Estimated by a model fitted to DFT

ML-predicted r2SCAN+rVV10 gives the R-3m SrZrN2(10-14)/P43212 Y2Ge2O7(001) interface an interface separation energy of 1.44 J/m2.
ML-predicted r2SCAN+rVV10 predicts that the R-3m MoB2(10-14)/Pm-3m YMg(100) interface has an interface separation energy of 3.06 J/m2.
ML-predicted r2SCAN+rVV10 predicts that the Fm-3m TiC(100)/Fm-3m LaTe(100) interface has an interface separation energy of 1.39 J/m2.
ML-predicted r2SCAN+rVV10 predicts that the Cmcm TiSi2(010)/Pmmn Ag3Sn(001) interface has an interface separation energy of 2.16 J/m2.
ML-predicted r2SCAN+rVV10 predicts that Pnma IrSi(101) on Pm-3m HoTl(110) has an interface separation energy of 2.77 J/m2.
ML-predicted r2SCAN+rVV10 predicts that the P4/nmm SnO(001)/Pna21 ZnGeN2(010) interface has an interface separation energy of 0.92 J/m2.
ML-predicted r2SCAN+rVV10 gives C2/c Ta2O5(100) on R-3m Sb2Te2Se(0001) an interface separation energy of 0.3 J/m2.
ML-predicted r2SCAN+rVV10 predicts that the Pn-3m Cu2O(111)/P63/mmc Al5C3N(0001) interface has an interface separation energy of 1.28 J/m2.